Learned estimates of DFT results for possibly hypothetical materials (not simulated directly):

When TiAl(101) (P4/mmm) on a LaAsTe(001) (Pnma) substrate is calculated with ML-r²SCAN+rVV10 with HSE06 band edges (remark: this method failed a lab check), the φ_Bp is 0.48 eV.
We ran ML-r²SCAN+rVV10 with HSE06 band edges on Cmcm ZrSi2(010) on I4/mmm K2HgO2(001) (remark: this method failed a lab check) and found that its φ_Bp is 2.38 eV.
When FePt(101) (P4/mmm) on a BiOI(001) (P4/nmm) substrate is calculated with ML-r²SCAN+rVV10 with HSE06 band edges (remark: this method failed a lab check), the φ_Bp is 2.49 eV.
We ran ML-r²SCAN+rVV10 with HSE06 band edges on Cmcm ZrSi2(010) on Pmc21 ScAlN2(100) [wurtzite (11-20)] (remark: this method failed a lab check) and found that its φ_Bp is 2.61 eV.
When Sn(101) (I4₁/amd) on a CaO(100) (Fm-3m) substrate is calculated with ML-r²SCAN+rVV10 with HSE06 band edges (remark: this method failed a lab check), the φ_Bp is 2.94 eV.
We ran ML-r²SCAN+rVV10 with HSE06 band edges on Fm-3m Al(111) on C2/c V2Se9(110) (remark: this method failed a lab check) and found that its φ_Bp is 0.77 eV.
We ran ML-r²SCAN+rVV10 with HSE06 band edges on Im-3m Mo(110) on I222 Ag2BaSnS4(100) (remark: this method failed a lab check) and found that its φ_Bp is 0.23 eV.
We ran ML-r²SCAN+rVV10 with HSE06 band edges on Pm-3m RuAl(110) on P21/m ZrS3(001) (remark: this method failed a lab check) and found that its φ_Bp is 1.80 eV.
We ran ML-r²SCAN+rVV10 with HSE06 band edges on C(0001) (P6₃/mmc) on a Na₃OCl(100) (Pm-3m) substrate (remark: this method failed a lab check) and found that its φ_Bp is 1.16 eV.
When Pnma Ir3Si4(100) on P63mc AlN(10-10) is calculated with ML-r²SCAN+rVV10 with HSE06 band edges (remark: this method failed a lab check), the φ_Bp is 3.14 eV.
When VN(100) (Fm-3m) on a PdSe₂(001) (Pbca) substrate is calculated with ML-r²SCAN+rVV10 with HSE06 band edges (remark: this method failed a lab check), the φ_Bp is 0.47 eV.
We ran ML-r²SCAN+rVV10 with HSE06 band edges on TiN(100) (Fm-3m) on a RbAgO(101) (I4/mmm) substrate (remark: this method failed a lab check) and found that its φ_Bp is 2.66 eV.
We ran ML-r²SCAN+rVV10 with HSE06 band edges on Au(100) (Fm-3m) on a Na₂Te(111) (Fm-3m) substrate (remark: this method failed a lab check) and found that its φ_Bp is 1.73 eV.
When ZrB₂(11-20) (P6/mmm) on a Sr₄P₂O(001) (I4/mmm) substrate, coincidence cell 3 is calculated with ML-r²SCAN+rVV10 with HSE06 band edges (remark: this method failed a lab check), the φ_Bp is 1.61 eV.
When TaN(100) (Fm-3m) on a Lu₂Si₂O₇(110) (C2/m) substrate is calculated with ML-r²SCAN+rVV10 with HSE06 band edges (remark: this method failed a lab check), the φ_Bp is 5.18 eV.
When Ru(0001) (P6₃/mmc) on a BAs(111)A (F-43m) substrate, coincidence cell 3 is calculated with ML-r²SCAN+rVV10 with HSE06 band edges (remark: this method failed a lab check), the φ_Bp is 0.54 eV.
When R-3m PtCoO2(0001) on R-3m Ge4As2Te7(0001) is calculated with ML-r²SCAN+rVV10 with HSE06 band edges (remark: this method failed a lab check), the φ_Bp is 0.15 eV.
We ran ML-r²SCAN+rVV10 with HSE06 band edges on HfN(100) (Fm-3m) on a PbI₂(0001) (P6₃mc) [4H polytype] substrate (remark: this method failed a lab check) and found that its φ_Bp is 2.46 eV.
When Im-3m Ra(110) on Amm2 KNbO3(010) is calculated with ML-r²SCAN+rVV10 with HSE06 band edges (remark: this method failed a lab check), the φ_Bp is 3.32 eV.
When Nb₃Au(100) (Pm-3n) on a MgV₂O₆(001) (C2/m) substrate is calculated with ML-r²SCAN+rVV10 with HSE06 band edges (remark: this method failed a lab check), the φ_Bp is 3.48 eV.
When Dy(0001) (P6₃/mmc) on a Lu₂Si₂O₇(110) (C2/m) substrate, coincidence cell 2 is calculated with ML-r²SCAN+rVV10 with HSE06 band edges (remark: this method failed a lab check; 4f levels left out), the φ_Bp is 5.55 eV.
We ran ML-r²SCAN+rVV10 with HSE06 band edges on PtTe₂(0001) (P-3m1) on a TiO₂(101) (P4₂/mnm) substrate (remark: this method failed a lab check) and found that its φ_Bp is 2.67 eV.
When Pnnm NiSb2(101) on I4/mmm Ba2ZnN2(001) is calculated with ML-r²SCAN+rVV10 with HSE06 band edges (remark: this method failed a lab check), the φ_Bp is 0.37 eV.
We ran ML-r²SCAN+rVV10 with HSE06 band edges on P63/mcm Sc5Si3(10-10) on F-43m BeTe(110) (remark: this method failed a lab check) and found that its φ_Bp is 1.34 eV.
When ThN(110) (Fm-3m) on a Cu₂CdSiTe₄(110) (I-42m) substrate is calculated with ML-r²SCAN+rVV10 with HSE06 band edges (remark: this method failed a lab check), the φ_Bp is 0.67 eV.
We ran ML-r²SCAN+rVV10 with HSE06 band edges on SrSn₂As₂(0001) (R-3m) on an Y₃TaO₇(110) (C222₁) substrate (remark: this method failed a lab check) and found that its φ_Bp is 3.93 eV.
We ran ML-r²SCAN+rVV10 with HSE06 band edges on SiTe₂(0001) (P-3m1) on a PtO₂(110) (Pnnm) substrate (remark: this method failed a lab check) and found that its φ_Bp is 1.24 eV.
When P-3m1 PtTe2(0001) on P21/c TaON(111) is calculated with ML-r²SCAN+rVV10 with HSE06 band edges (remark: this method failed a lab check), the φ_Bp is 2.43 eV.
We ran ML-r²SCAN+rVV10 with HSE06 band edges on Pmmn Ag3Sn(100) on R-3m GeSb2Te4(0001) (remark: this method failed a lab check) and found that its φ_Bp is 0.30 eV.
When TbHg(100) (Pm-3m) on a PdF₄(010) (Fdd2) substrate is calculated with ML-r²SCAN+rVV10 with HSE06 band edges (remark: this method failed a lab check; 4f levels left out), the φ_Bp is 2.36 eV.
When Fm-3m Pb(110) on P63/mmc GaS(0001) is calculated with ML-r²SCAN+rVV10 with HSE06 band edges (remark: this method failed a lab check), the φ_Bp is 2.10 eV.
We ran ML-r²SCAN+rVV10 with HSE06 band edges on TiN(100) (Fm-3m) on a GaP(100) (F-43m) substrate (remark: this method failed a lab check) and found that its φ_Bp is 1.02 eV.